Estimated by a model fitted to DFT

compound	space group	case	theory	remark	result
α-quartz SiO2	-	carbon at an oxygen site next to interstitial oxygen	surrogate HSE06	-	E_B (neutral) 4.55 eV
SiC	P63mc	vacancy-mediated Ta diffusion, 4H, on C's site, paired with a vacancy of C, charge +2	estimated r2SCAN	-	hopping barrier for long-range diffusion 5.39 eV
bixbyite In2O3	Ia-3	first-neighbour pair formed by the Na_In substitutional defect and the Al-on-In substitution	estimated HSE06	shallow levels aren't counted	transition level below conduction band (+1/0) 1.98 eV
sinoite (Si2N2O)	-	O at a site normally held by N in the first coordination shell of B substituting for Si	ML-estimated HSE06	-	equilibrium binding energy at mid-gap 2.36 eV